Machine-learning estimates, not calculations

cubic boron arsenide [F4̄3m], complex formed by a Mn atom occupying a B lattice site and a Mn interstitial; ML-estimated HSE06; Eb (neutral defects, > 0 is attractive): 0.59 eV
cubic indium oxide, complex formed by a Mg atom occupying an In lattice site and a S atom occupying an O lattice site; surrogate HSE06; Eb ((Mg(In)-S(O))⁵⁺ from Mg(In)⁻ + S(O)⁶⁺, > 0 is attractive): 3.4 eV
monoclinic zirconia [P2₁/c], complex formed by an In atom occupying a Zr lattice site and a Te atom occupying an O lattice site; ML-HSE06; Eb ((In(Zr)-Te(O))⁻ from In(Zr)⁻ + Te(O)⁰, > 0 is attractive): 0.64 eV
alpha-quartz SiO2 [P3221], Sn on Si's site next to interstitial K; ML-estimated HSE06; Eb (Fermi energy at mid-gap, > 0 is attractive): 0.22 eV